Estimated by a model fitted to DFT

Formula & Symmetry & Case & Method & Result \\
\hline
monoclinic ZrO2 & P21/c & pair made of a zirconium vacancy defect and the manganese interstitial (Vac_Zr–Mn_i) & ML-predicted HSE06 & E_bind (neutral pair from neutral constituents, energy released on pairing) 7.11 eV \\
monoclinic HfO2 & P21/c & pair made of beryllium on the hafnium site and the vanadium interstitial & ML-estimated HSE06 & E_bind (neutral pair from neutral constituents, energy released on pairing) 7.03 eV \\
beta-Ga2O3 & C2/m & Ge on Ga's site next to interstitial Na & ML-predicted HSE06 & E_bind (Fermi level at the host's own trapped hole's level, energy released on pairing) -0.37 eV \\
C & Fd-3m & Be on C's site next to interstitial F & ML-predicted HSE06 & E_bind (neutral pair from neutral constituents, energy released on pairing) 3.58 eV \\
rhombohedral LaAlO3 & - & pair made of nickel on the lanthanum site and selenium on the oxygen site (NiLa–SeO) & ML-HSE06 & E_bind (EF = Ev + Eg/2, energy released on pairing) 1.08 eV \\
bixbyite In2O3 & Ia-3 & S on O's site next to Zn on In's site & ML-HSE06 & E_bind (neutral pair from neutral constituents, energy released on pairing) 1.49 eV \\
2H-WSe2 & - & pair made of magnesium on the tungsten site and the manganese interstitial (Mg_W–Mn_i) & estimated HSE06 & E_bind (Mg_W[-3] + Mn_i[+1] → (Mg_W–Mn_i)[-2], energy released on pairing) 2.16 eV \\
monoclinic InGaZnO4 (indium gallium zinc oxide) & P2/m & pair made of tantalum on the gallium site and a gallium vacancy defect (TaGa–VGa), ordered arrangement of the alloy atoms & ML-predicted HSE06 & E_bind (neutral pair from neutral constituents, energy released on pairing) 4.87 eV \\
molybdenite (MoS2) & P63/mmc & pair made of niobium on the molybdenum site and niobium on the molybdenum site (NbMo–NbMo) & ML-HSE06 & E_bind (Nb_Mo[-1] + Nb_Mo[-1] → (Nb_Mo–Nb_Mo)[-2], energy released on pairing) -0.53 eV \\
wurtzite BeO & - & pair made of germanium on the beryllium site and the vanadium interstitial & estimated HSE06 & E_bind (Ge_Be[+2] + vanadium_i[+2] → (Ge_Be–vanadium_i)[+4], energy released on pairing) -2.34 eV \\
4H-SiC & P63mc & Ag on C's site next to B on Si's site & surrogate HSE06 & E_bind (Ag_C[+2] + B_Si[0] → (Ag_C–B_Si)[+2], energy released on pairing) 2.63 eV \\
cubic BN & F-43m & pair made of carbon on the boron site and scandium on the boron site (CB–ScB) & surrogate HSE06 & E_bind (C_B[+1] + Sc_B[0] → (C_B–Sc_B)[+1], energy released on pairing) 0.32 eV \\
β-Si3N4 & P63/m & Al on Si's site next to Zr on Si's site & ML-predicted HSE06 & E_bind (Al_Si[-1] + Zr_Si[-2] → (Al_Si–Zr_Si)[-3], energy released on pairing) -0.94 eV \\
theta-Al2O3 & - & pair made of magnesium on the aluminum site and tellurium on the oxygen site (MgAl–TeO) & ML-HSE06 & E_bind (neutral pair from neutral constituents, energy released on pairing) 2.29 eV \\
wurtzite ZnO & P63mc & pair made of lanthanum on the zinc site and zirconium on the zinc site (LaZn–ZrZn) & ML-HSE06 & E_bind (La_Zn[+1] + Zr_Zn[+2] + e⁻ → (La_Zn–Zr_Zn)[+2], energy released on pairing) -0.53 eV \\
zinc-blende ZnSe & F-43m & Al on Zn's site next to W on Zn's site & ML-HSE06 & E_bind (neutral pair from neutral constituents, energy released on pairing) 0.57 eV \\
wurtzite AlN & - & pair made of carbon on the nitrogen site and the chlorine interstitial (C_N–Cl_i) & ML-estimated HSE06 & E_bind (neutral pair from neutral constituents, energy released on pairing) 3.35 eV \\
diamond cubic Si & Fd-3m & I on Si's site next to interstitial Mn & ML-estimated HSE06 & E_bind (I_Si[0] + Mn_i[0] → (I_Si–Mn_i)[0], energy released on pairing) 1.24 eV \\
Si2N2O & Cmc21 & N on O's site next to interstitial Li & ML-predicted HSE06 & E_bind (p-type limit, EF = Ev, energy released on pairing) -0.14 eV \\
α-quartz SiO2 & - & pair made of carbon on the silicon site and the beryllium interstitial (C_Si–Be_i) & estimated HSE06 & E_bind (neutral pair from neutral constituents, energy released on pairing) 2.16 eV \\
zircon-type ZrSiO4 & - & pair made of gallium on the oxygen site and the chlorine interstitial (Ga_O–Cl_i) & ML-predicted HSE06 & E_bind (Ga_O[-2] + Cl_i[-1] → (Ga_O–Cl_i)[-3], energy released on pairing) 0.19 eV \\
α-GaN & - & pair made of oxygen on the nitrogen site and the copper interstitial (O_N–Cu_i) & ML-predicted HSE06 & E_bind (O_N[+1] + Cu_i[+1] → (O_N–Cu_i)[+2], energy released on pairing) -0.47 eV \\
zinc-blende CdTe & F-43m & pair made of carbon on the cadmium site and the hydrogen interstitial (C_Cd–H_i) & ML-predicted HSE06 & E_bind (neutral pair from neutral constituents, energy released on pairing) 1.57 eV \\
zinc-blende GaAs & F-43m & pair made of boron on the gallium site and the fluorine interstitial (B_Ga–F_i) & estimated HSE06 & E_bind (B_Ga[0] + F_i[-1] → (B_Ga–F_i)[-1], energy released on pairing) 0.08 eV \\
anatase TiO2 & I41/amd & pair made of sodium on the titanium site and the vanadium interstitial & estimated HSE06 & E_bind (neutral pair from neutral constituents, energy released on pairing) 6.49 eV \\
rutile SnO2 & P42/mnm & Al on Sn's site next to P on O's site & estimated HSE06 & E_bind (neutral pair from neutral constituents, energy released on pairing) 2.22 eV \\
hexagonal La2O3 & P-3m1 & F on O's site next to Ti on La's site & estimated HSE06 & E_bind (F_O[-1] + Ti_La[-1] → (F_O–Ti_La)[-2], energy released on pairing) 0.31 eV \\
zinc-blende InP & - & pair made of zinc on the indium site and the manganese interstitial (Zn_In–Mn_i) & ML-predicted HSE06 & E_bind (Zn_In[-1] + Mn_i[+1] → (Zn_In–Mn_i)[0], energy released on pairing) 0.65 eV \\
2H-WS2 & - & pair made of tantalum on the tungsten site and titanium on the tungsten site (TaW–TiW) & surrogate HSE06 & E_bind (Ta_W[-1] + Ti_W[-2] → (Ta_W–Ti_W)[-3], energy released on pairing) -1.18 eV \\
diamond-cubic Ge & Fd-3m & pair made of an aluminum substitutional and a tellurium substitutional (AlGe–TeGe) & ML-estimated HSE06 & E_bind (Al_Ge[-1] + Te_Ge[+2] → (Al_Ge–Te_Ge)[+1], energy released on pairing) 0.84 eV \\
α-SnO & P4/nmm & F on O's site next to Zn on Sn's site & ML-HSE06 & E_bind (n-type limit, EF = Ec, energy released on pairing) 0.69 eV \\